Estimated by a model fitted to DFT

tetragonal rutile stannic oxide, pair made of a barium atom occupying a tin lattice site and a zirconium atom occupying a tin lattice site / ML-predicted DFT-HSE06 / binding energy (positive if they attract) (Ba_Sn(-1) + Zr_Sn(0) → Ba_Sn–Zr_Sn(-1)) 0.49 eV
monoclinic zirconium dioxide (space group P2₁/c, #14), pair made of a calcium atom occupying a zirconium lattice site and a magnesium atom occupying a zirconium lattice site / surrogate DFT-HSE06 / binding energy (positive if they attract) (between neutral defects) 0.97 eV